Machine-learning estimates for possibly hypothetical materials

At the ML-DFT (r2SCAN) level, Zr₄Ti₈Ir₃Rh (P4/mmm, tetragonal) shows a plasma frequency along the direction where it is highest of 3.69 eV.